Learned estimates of DFT results for possibly hypothetical materials (not first-principles results)

With ML-r2SCAN+rVV10, we obtain for Al3MgPd2(10-11) surface (space group R-3m) an electron work function of 4.0 eV.